Estimates from a network trained on simulations (not simulated directly)

We ran ML-DD-RSH-CAM on O vacancy in Ra2InNbO6 [Fm-3m] (remark: further charges may be stable) and found that its (−/0) thermodynamic transition level above the valence band edge is 5.00 eV.
We ran ML-HSE06 hybrid DFT on Ta replacing Nb in Ca2LaNbO6 [Pc, #7] (remark: further charges may be stable) and found that its (−/0) thermodynamic transition level above the valence band edge is 4.73 eV.
When As replacing Te in Cs2CdSnTe4 [I-42m, #121] is calculated with ML-r2SCAN with HSE06 band edges (remark: further charges may be stable), the (−/0) thermodynamic transition level above the valence band edge is 0.89 eV.
We ran ML-r2SCAN+rVV10 with HSE06 band edges on a Se vacancy in SnSe2 [R-3m, #166] (remark: further charges may be stable) and found that its (−/0) thermodynamic transition level above the valence band edge is 1.18 eV.
We ran ML-r2SCAN+rVV10 with HSE06 band edges on Ag replacing Zn in Zn4Te3Se [P-43m, #215] (remark: further charges may be stable) and found that its (−/0) thermodynamic transition level above the valence band edge is 0.21 eV.
When a Pb vacancy in PbS [Fm-3m, #225] is calculated with ML-r2SCAN+rVV10 with HSE06 band edges (remark: further charges may be stable), the (−/0) thermodynamic transition level above the valence band edge is 0.01 eV.
When C replacing Sb in half-Heusler TbPtSb is calculated with ML-HSE06 hybrid DFT (remark: further charges may be stable; 4f levels left out), the (−/0) thermodynamic transition level above the valence band edge is 0.02 eV.
We ran ML-r2SCAN+rVV10 with HSE06 band edges on a Te vacancy in Cu3TaTe4 [P-43m, #215] (remark: further charges may be stable) and found that its (−/0) thermodynamic transition level above the valence band edge is 1.50 eV.
When a Se vacancy in MgCdSe2 [R3m, #160] is calculated with ML-DD-RSH-CAM (remark: further charges may be stable), the (−/0) thermodynamic transition level above the valence band edge is 3.16 eV.
When C replacing P in chalcopyrite GaAlP2 is calculated with ML-r2SCAN with HSE06 band edges (remark: further charges may be stable), the (−/0) thermodynamic transition level above the valence band edge is 0.05 eV.
We ran ML-r2SCAN+rVV10 with HSE06 band edges on a Sn vacancy in NaSn2Br5 [I4/mcm, #140] (remark: further charges may be stable) and found that its (−/0) thermodynamic transition level above the valence band edge is 0.76 eV.
When Ti replacing Ta in Li4Ta3NbO12 [R3, #146] is calculated with ML-r2SCAN with HSE06 band edges (remark: further charges may be stable), the (−/0) thermodynamic transition level above the valence band edge is 1.15 eV.
We ran ML-HSE06 hybrid DFT on K replacing Ba in BaMg2Sb2 [P-3m1, #164] (remark: further charges may be stable) and found that its (−/0) thermodynamic transition level above the valence band edge is 0.01 eV.
We ran ML-HSE06 hybrid DFT on Mn replacing Y in YVO4 [I41/a, #88] (remark: further charges may be stable) and found that its (−/0) thermodynamic transition level above the valence band edge is 1.50 eV.
When F replacing S in CdS2 [Pa-3, #205] is calculated with ML-HSE06 hybrid DFT (remark: further charges may be stable), the (−/0) thermodynamic transition level above the valence band edge is 0.25 eV.
We ran ML-r2SCAN with HSE06 band edges on a Ti vacancy in TiO(NO3)2 [P21/c, #14] (remark: further charges may be stable) and found that its (−/0) thermodynamic transition level above the valence band edge is 2.29 eV.
When H replacing O in majindeite (Mg2Mo3O8) is calculated with ML-r2SCAN with HSE06 band edges (remark: further charges may be stable), the (−/0) thermodynamic transition level above the valence band edge is 2.36 eV.
When N on O's site in Ba4Ti3O10 [Fmm2] is calculated with ML-HSE06 hybrid DFT (remark: further charges may be stable), the (−/0) thermodynamic transition level above the valence band edge is 1.74 eV.
When a P-on-Ga antisite defect in InGa2P3 [Cc, #9] is calculated with ML-HSE06 hybrid DFT (remark: further charges may be stable), the (−/0) thermodynamic transition level above the valence band edge is 1.89 eV.
We ran ML-HSE06 hybrid DFT on a Sc vacancy in YSc2In3S6 [C2/m, #12] (remark: further charges may be stable) and found that its (−/0) thermodynamic transition level above the valence band edge is 0.00 eV.
We ran ML-r2SCAN+rVV10 with HSE06 band edges on O replacing Te in K2GeTe4 [P21/c, #14] (remark: further charges may be stable) and found that its (−/0) thermodynamic transition level above the valence band edge is 1.40 eV.
When a Ra-on-Si antisite defect in Ra3Si4P6 [P21/m, #11] is calculated with ML-HSE06 hybrid DFT (remark: further charges may be stable), the (−/0) thermodynamic transition level above the valence band edge is 0.63 eV.
We ran ML-DD-RSH-CAM on a Cu vacancy in CuGa2AsS2 [I-4m2, #119] (remark: further charges may be stable) and found that its (−/0) thermodynamic transition level above the valence band edge is 0.07 eV.
When a N-on-Sc antisite defect in ScGaN2 [I-42d, #122] is calculated with ML-HSE06 hybrid DFT (remark: further charges may be stable), the (−/0) thermodynamic transition level above the valence band edge is 2.38 eV.